These notes report only estimates from a machine-learned model of what the named methods would give, not calculations or measurements. Some random noise has been added.

The estimated r2SCAN+rVV10 number for the impurity-modified work of separation of the interface between Li(110) and TaN-terminated Ta2N(-12-11) containing 3.9e14 fluorine atoms per square centimetre (remark: this method has passed no lab check, and failed one on pairs that react) is 1.81 J m⁻².
The estimated DFT (r2SCAN) value of the relaxed work of adhesion for Sn(100) on V-terminated V2AlC(0001) with 11.3 chlorine atoms per square nanometre between them (remark: not checked against measurements) is 0.37 J m⁻².
The estimated DFT (r2SCAN) functional places the interfacial work of separation (both surfaces relaxed, impurity retained by the one that binds it more strongly) for the Sb(0001)/Sc2O3(110) interface after the addition of 1/2 ML of boron (remark: not checked against measurements) at about 0.5 J m⁻².
With the estimated r2SCAN+rVV10 functional, the relaxed separation work for the interface between Nb(110) and SrO-terminated SrTiO3(001) containing a sheet density of 3.3e14 carbon atoms per cm² (remark: this method failed a lab check: a work of adhesion's change between two substrates) works out to 1.33 J m⁻².
We consider the Mo(110)/Mo-terminated Mo2B(001) boundary decorated with hydrogen at 1.6 atoms per nm² (remark: this method has passed no lab check, and failed one on pairs that react), for which the estimated r2SCAN+rVV10 work of separation is about 5.4 J m⁻².
Q: What is the estimated DFT (r2SCAN) relaxed adhesion energy (work per area to split the interface, minimized over which surface keeps the impurity) for the In(101)/YF3(111) boundary decorated with a sheet density of 5.9e14 zirconium atoms per cm² (remark: not checked against measurements)? A: 0.36 J m⁻².
The short answer is that the estimated r2SCAN+rVV10 work of separation (relaxed, with the impurity staying on whichever surface gives the lower energy) for the Ru(0001)/C-terminated W2C(110) interface with 0.26 ML of nitrogen (remark: this method has passed no lab check, and failed one on pairs that react) is 3.29 J m⁻².
Method: estimated DFT (r2SCAN); property: relaxed separation work; structure: Pd2Si(0001) covered first with chlorine at 1.89 monolayer coverage and then with Bi(0001) (remark: not checked against measurements); value: about 0.6 J m⁻².
For the interface between CoAl(110) and tungsten carbide-structured TaN(10-10) containing nitrogen at a dose of 9.2e14 cm^-2 (remark: not checked against measurements), the work of separation after relaxation expected from estimated DFT (r2SCAN) is about 1.1 J m⁻².
Note on Bi(0001) on NiSi(111) with chlorine at an areal density of 3.5 nm^-2 between them (remark: not checked against measurements): relaxed separation work with estimated DFT (r2SCAN) is 0.1 J m⁻².
If estimated DFT (r2SCAN) is used for CuAu(101) on C54-structured TiSi2(111) with magnesium impurities at 8.9e14 cm⁻² where the two meet (remark: not checked against measurements), the resulting relaxed work of separation is 1.6 J m⁻².
In this work, the relaxed work of separation (cost per unit area of detaching the film, with the impurity on the more favourable face) for W(110) on ZrC(001) with fluorine at 5.7 atoms per nm² trapped beneath the film (remark: this method has passed no lab check, and failed one on pairs that react) at the estimated r2SCAN+rVV10 level is 1.66 J m⁻².
The estimated r2SCAN+rVV10 value of the relaxed adhesion energy (work per area to split the interface, minimized over which surface keeps the impurity) for the Au(001)/Al-terminated Nb2AlC(0001) junction incorporating 5.0 nitrogen atoms per square nanometre (remark: this method has passed no lab check, and failed one on pairs that react) is about 2.91 J m⁻².
The estimated r2SCAN+rVV10 value of the relaxed work of separation (impurity left on the energetically preferred surface) for In(101)/TiN(110) with 5.9 carbon atoms per square nanometre between film and substrate (remark: this method has passed no lab check, and failed one on pairs that react) is 1.6 J m⁻².
